Surrogate-model predictions

compound  functional  remark  W_sep [J/m2]
Cd(0001)/Mo-terminated A15-structured Mo₃Si(001) interface  ML-r2SCAN+rVV10  this method has passed no lab check, and failed one on pairs that react  2.2
YB₁₂(100)/Bi₂GeTe₄(0001) interface  ML-r2SCAN+rVV10  this method failed a lab check: work of separation  0.6
CdP₂(100)/CaCl₂(110) interface  ML-r2SCAN+rVV10  -  0.3
Mo₃Te₄(10-11)/Sr₂Sn(100) interface  ML-r2SCAN+rVV10  this method failed a lab check: work of separation  1.5
P63/mmc Ti3Al(10-10) on R-3m Ti5Al2C3(0001)  ML-r2SCAN+rVV10  -  4
Pm-3m ZrRu(111) on F-43m ZnS(100)  ML-r2SCAN+rVV10  this method failed a lab check: work of separation  2.7
HgPo(100)/Hf(10-10) interface  ML-r2SCAN+rVV10  -  2.9
SrMg(111)/rhombohedral LaAlO₃(0001) interface  ML-r2SCAN+rVV10  this method failed a lab check: work of separation  1